Surrogate-model predictions

Crystal	Method	Remark	Ideal work of separation [J m-2]
Zr(0001) on TiAl(101)	estimated r2SCAN+rVV10	-	3.6
Ta2Ni(110) on AlAsO4(0001)	estimated r2SCAN+rVV10	this method failed a lab check: work of separation	3.8
C2/m Pt3Si(110) on I4/mmm KAgO(101)	estimated r2SCAN+rVV10	this method failed a lab check: work of separation	1.1
Pt2B(0001) on LaMg2(111)	estimated r2SCAN+rVV10	-	3.8
Na(110) on NaBr(100)	estimated r2SCAN+rVV10	this method failed a lab check: work of separation	0.2
R-3m BaTiF6(11-20) on Pm-3m CsCl(110)	estimated r2SCAN+rVV10	-	0.2
P42/mnm SnO2(100) on Fm-3m PbTe(100)	estimated r2SCAN+rVV10	-	0.4
LaCuO3(11-20) on Al(100)	estimated r2SCAN+rVV10	-	4.1
I4/mmm HfH2(101) on I4/mmm SrO2(001)	estimated r2SCAN+rVV10	this method failed a lab check: work of separation	0.7
I4/mmm Ba2ZrS4(001) on Pnma Ca2Ge(001)	estimated r2SCAN+rVV10	-	0.9
Hf3Si2(110) on Pd4S(100)	estimated r2SCAN+rVV10	-	5
I4/mcm Ta2Si(112) on Pnma SrCO3(100)	estimated r2SCAN+rVV10	this method failed a lab check: work of separation	1.3
Be(0001) deposited on Si-terminated Mo5Si3(110) (W5Si3 structure)	estimated r2SCAN+rVV10	this method has passed no lab check, and failed one on pairs that react	2.3
LaTe(100) on TaC(100)	estimated r2SCAN+rVV10	-	1.4
P6/mmm SrPd5(11-21) on C2/m Ni3Sn4(100)	estimated r2SCAN+rVV10	-	2.8
Mo5Si3(101) on Nb2O5(100)	estimated r2SCAN+rVV10	this method failed a lab check: work of separation	2